| crystal | space group | functional | estimated smallest same-k valence-to-conduction gap with SOC [eV] |
|---|---|---|---|
| Bi2CuNpS5 | Cmc21, no. 36 | ML-r2SCAN | 0.43 |
| Tl2SrSiS4 | I-42m, no. 121 | ML-HSE06 | 1.92 |
| LiAgBr2 | P3m1, no. 156 | ML-r²SCAN+rVV10 | 2.45 |
| KInSnP2 | R3m, no. 160 | ML-r2SCAN | 1.14 |
| Sr2In(NbO4)(Nb2O7) | P21/c | ML-r2SCAN | 3.72 |
| LaMoO4 | I41/a, no. 88 | ML-HSE06 | 1.84 |
| Cs2B12I12 | R-3, no. 148 | ML-HSE06 | 2.76 |
| Rb2MgGeSe4 | I-42m, no. 121 | ML-HSE06 | 2.94 |
| Tl3InMo4O16F4 | Pna21, no. 33 | ML-HSE06 | 3.82 |
| Cs4SnSe4 | Pnma, no. 62 | ML-HSE06 | 2.85 |
| SiSbP | Pm, no. 6 | ML-r²SCAN+rVV10 | 0.67 |
| LiAg2SbS4 | I-42m | ML-HSE06 | 1.59 |